# Approximate values from a learned model for known or invented materials (not first-principles results)

| Crystal | Space group | Case | Theory | Remark | Result |
|---|---|---|---|---|---|
| IrGa2Cu3O6 | P6_3/mcm | - | ML-DFT (r2SCAN) | - | static relative permittivity 10.0 |
| AlTlLi2Se4 | I-4 | - | ML-hybrid DFT (HSE06) | - | ion-clamped dielectric constant 5.47 |
| CdTeO3(H2O) bilayer | - | - | ML-r2SCAN+rVV10 | this method failed a lab check | interlayer separation energy 0.353 J m-2 |
| RbSb2 | C2/m | point defect Mn(Sb) | ML-r2SCAN+rVV10 with HSE06 band edges | further charges may be stable | ε(+/0) − Ev 0.01 eV |
| Tl in Au at 600 K | - | - | ML-DFT (r2SCAN) | - | ΔG_seg (bulk → GB) -0.38 eV |
| Zn2Li9Rb3Se8 | P-1 | - | ML-r2SCAN+rVV10 | - | estimated electronic band gap 2.98 eV |
| amorphous Al50Ti38Hf12 oxide | - | - | ML-r2SCAN+rVV10 | a learned potential made the glass | E 146 GPa |
| glassy C0.38B0.28H0.21N0.13 (2.471 g/cc) | - | - | ML-r2SCAN+rVV10 | a learned potential made the glass | energy of formation 0.04 eV/atom |
| W(110) on AlF3(01−12) (rhombohedral trifluoride structure) | - | - | ML-r2SCAN+rVV10 with HSE06 band edges | - | n-SBH 2.74 eV |
| Na6In2SbAs3 | P2/c | - | ML-DFT (r2SCAN) | - | ion-clamped dielectric constant 9.0 |
| Pb2Ga4SiO10 | Fdd2 | - | ML-DFT (r2SCAN) | without LO-TO splitting | ω_max(Γ) 952 cm^-1 |
| amorphous Co74B14La7P5 oxide | - | - | ML-DFT (r2SCAN) | a learned potential made the glass | static dielectric constant 12.6 |
| Ti3AlC(110)/AlN(11-20) | - | - | ML-r2SCAN+rVV10 | this method failed a lab check | work of interfacial separation 2.87 J m-2 |
| MgO(100) with a LaMg3(110) overlayer, fit 2 | - | - | ML-r2SCAN+rVV10 with HSE06 band edges | this method failed a lab check | n-SBH 2.54 eV |
| In2CuO4 | P4/ncc | (001) surface | ML-r2SCAN+U+rVV10 | - | VBM depth below vacuum 6.20 eV |
| YRbO2 | R-3m | - | ML-hybrid DFT (HSE06) | - | ion-clamped dielectric constant 3.29 |